* a-As12Se88: ML-r²SCAN+D3 (remark: a learned potential made the glass) estimated band gap E_g excluding band-tail states 1.6 eV
* amorphous As42Ta37Al21 oxide: ML-HSE06 (remark: a learned potential made the glass) estimated gap with tail states 4.7 eV
* a-Sb12As12Si5S52Se19: ML-r²SCAN+D3 (remark: a learned potential made the glass) estimated band gap E_g excluding band-tail states 1.8 eV
* a-Si0.89Sr0.11O1.328N0.375: ML-r²SCAN (remark: a learned potential made the glass) estimated gap with tail states 3.6 eV
* a-Al0.44Y0.29Si0.27O1.379N0.17: ML-HSE06 (remark: a learned potential made the glass) estimated gap with tail states 4.7 eV
* amorphous 51SiO2–49MgO (mol%): ML-r²SCAN (remark: a learned potential made the glass) estimated gap with tail states 4.3 eV
* amorphous Si76Mg19Ta5 oxide: ML-HSE06 (remark: a learned potential made the glass) estimated gap with tail states 5.4 eV
* amorphous Si66Ta19Y15 oxynitride with 36% N: ML-HSE06 (remark: a learned potential made the glass) estimated gap with tail states 3.7 eV
* a-Si14Ga7Se46Te33: ML-r²SCAN+D3 (remark: a learned potential made the glass) estimated band gap E_g excluding band-tail states 1.3 eV
* a-Mg0.47Ge0.36Ta0.17O1.115N0.333: ML-r²SCAN (remark: a learned potential made the glass) estimated gap with tail states 3.0 eV
* a-As15Ge9Se62S14: ML-r²SCAN+D3 (remark: a learned potential made the glass) estimated band gap E_g excluding band-tail states 1.8 eV
* a-Si0.86La0.14O1.006N0.616: ML-r²SCAN (remark: a learned potential made the glass) estimated gap with tail states 3.3 eV
* a-Ta0.64Si0.3La0.06O1.781N0.339: ML-HSE06 (remark: a learned potential made the glass) estimated gap with tail states 3.8 eV
* amorphous 61.3Al2O3–33.9SiO2–4.8TiO2 (mol%): ML-r²SCAN (remark: a learned potential made the glass) estimated gap with tail states 3.4 eV
* a-Sc0.38La0.32Si0.3O1.483N0.112: ML-HSE06 (remark: a learned potential made the glass) estimated gap with tail states 4.7 eV
* amorphous Si80Yb12Ta8 oxide: ML-HSE06 (remark: a learned potential made the glass) estimated gap with tail states 5.4 eV
* amorphous 51SiO2–45MgO–4TiO2 (mol%): ML-HSE06 (remark: a learned potential made the glass) estimated gap with tail states 4.8 eV
* a-Ge0.6Y0.28Al0.12O0.938N0.575: ML-HSE06 (remark: a learned potential made the glass) estimated gap with tail states 3.8 eV
* a-Ge23La5S52Te20: ML-HSE06 (remark: a learned potential made the glass) estimated band gap E_g excluding band-tail states 2.3 eV
* amorphous Al56Si27Mg12Sc5 oxide: ML-r²SCAN (remark: a learned potential made the glass) estimated gap with tail states 4.3 eV
* amorphous Sb19Ge16Te65: ML-r²SCAN+D3 (remark: a learned potential made the glass) estimated band gap E_g excluding band-tail states 0.9 eV
* a-Ge67S33: ML-HSE06 (remark: a learned potential made the glass) estimated band gap E_g excluding band-tail states 1.6 eV
* amorphous Si88Sc12 oxynitride with 23% N: ML-HSE06 (remark: a learned potential made the glass) estimated gap with tail states 4.5 eV
* a-Ga12Ge6Te49Si33: ML-r²SCAN+D3 (remark: a learned potential made the glass) estimated band gap E_g excluding band-tail states 1.3 eV